Estimated by a model fitted to DFT

surrogate HSE06 run on cubic Y2O3, interstitial O adjacent to the Mn interstitial (remark: shallow levels aren't counted) finished: transition level ε(2-/-) measured from the VBM = 4.29 eV
surrogate HSE06 run on wurtzite AlN, W substituting for Al adjacent to Mg substituting for Al finished: E_bind (Mg_Al[-] + W_Al[0] → (Mg_Al-W_Al)[-], > 0 is attractive) = 0.11 eV